Estimated by a model fitted to DFT

Q: What does surrogate r²SCAN give for migration of the Ge interstitial in fluorite-type calcium difluoride in Fm-3m (doubly positive)?
A: The migration barrier is 1.86 eV.